ML-r2SCAN with HSE06's shift predicts that amorphous Ga0.62Sn0.22In0.16O1.61 (remark: a learned potential made the glass; this method failed a lab check) has a predicted Tauc gap of 2.7 eV.
ML-r2SCAN with HSE06's shift gives amorphous Ti0.74Si0.26OxNy (N/(N+O) = 0.15) (remark: a learned potential made the glass; this method failed a lab check) a predicted Tauc gap of 3.6 eV.